Estimated by a model fitted to DFT

| Crystal | Symmetry | Case | Theory | Result |
|---|---|---|---|---|
| GeO2 | P3121 | migration of interstitial niobium, α-quartz, charge +2 | ML-r2SCAN | migration barrier 1.1 eV |
| 3C-SiC | - | Be_i^0 | estimated HSE06 | hopping barrier for long-range diffusion 2.1 eV |
| ZrO2 | - | As interstitial with charge +3, tetragonal | ML-predicted r2SCAN | migration barrier 2.03 eV |
| Y2O3 | Ia-3 | interstitial Sc diffusion, bixbyite, charge +1 | estimated r2SCAN | migration barrier 1.65 eV |
| CaF2 | Fm-3m | Cl hopping via vacancies, fluorite-type, on F's site, paired with a vacancy of F, charge +1 | surrogate r2SCAN | diffusion barrier 1.9 eV |
| bixbyite In2O3 | - | -1 state of N on interstitial sites | surrogate HSE06 | migration enthalpy 1.93 eV |